Values estimated by a neural network for materials that may not exist

- tetragonal Fe2Co2In7 (space group No. 139): ML-r2SCAN atomisation energy per atom 3.13 eV per atom